A fitted model's guesses.

With ML-DD-RSH-CAM, we obtain for a Ca-on-Ce antisite defect (CaCe) in rhombohedral Ca6Ce3In2Sn2O17 (space group R3) (remark: further charges may be stable) an acceptor ionization energy (1−/0) of 0.7 eV.

Calculations on a (100) slab of orthorhombic NaAlI4 (space group Pnma) (from the bulk band edges) with ML-r2SCAN+rVV10 yield a valence band maximum below the vacuum level of 6.7 eV.

With ML-BEEF-vdW, on RPBE's structures, we obtain for a (10-2) slab of triclinic Zn3Ge2Ir3 (space group P1) an adsorption energy ΔE_H calculated with the BEEF-vdW functional of -0.5 eV.

Calculations on Ge/Zn0.5625Mg0.4375S on GaAs(001) with ML-HSE06 + spin-orbit coupling (remark: this method failed a lab check) yield a conduction band offset (Zn0.5625Mg0.4375S relative to Ge) of 0.2 eV.

With ML-r²SCAN, we obtain for monoclinic Zn31GeO16S16 (space group C2) a bulk modulus K of 99 GPa.

Calculations on orthorhombic Ni2ZnO5 (space group Pbca) with ML-r²SCAN yield a conduction-band effective mass of 1.8 mₑ.

With ML-r2SCAN+rVV10, we obtain for rhombohedral Na4GeTeI7Cl3 (space group R3) a conduction-band effective mass of 1.1 mₑ.

With ML-r²SCAN, we obtain for Sc2VC2N (space group P63/mmc) a bulk modulus K of 216 GPa.

With ML-r2SCAN+U and PBEsol+U, we obtain for rhombohedral V3P2Ir5O20 (space group R-3m) an ε(0) of 16.

With ML-r²SCAN, we obtain for tetragonal Dy2Nb12Ga3Bi2Rh14 (space group I4/mmm) a bulk modulus K of 122 GPa.

With ML-r2SCAN+D3, we obtain for a-Te69Ge13Se12Sb6 (remark: a learned potential made the glass) a formation energy per atom (ΔE_f) of 0.0 eV atom⁻¹.

With ML-HSEsol, we obtain for Ag2Cr2TiS6 (space group P-31m) an electronic part of the relative permittivity (ε_el) of 10.

Calculations on orthorhombic ScAuTl2 (space group Cmcm) with ML-r²SCAN yield a formation enthalpy of -0.3 eV atom⁻¹.

Calculations on a neutral Cu-site vacancy (VCu) in tetragonal LuCuSb2 (space group P4/nmm) (under copper-rich conditions) with ML-r2SCAN+rVV10 yield an energy of formation of 0.1 eV.

With ML-r²SCAN, we obtain for trigonal NiU2O6 (space group P321) (300 K) a κ_lat without phonon-isotope scattering of 6 W/m·K.

With ML-HSE06 on a learned potential's paths, we obtain for Tb migration by the interstitial mechanism in Sr3TbRhO6 (space group R-3c) (charge: 2, path: the easiest) a migration barrier of 1.0 eV.